Predictions of a model fitted to DFT for possibly hypothetical materials

At the ML-DFT-r2SCAN level, MnAu3 (P4/mmm) shows a universal elastic anisotropy (AU) of 1.49.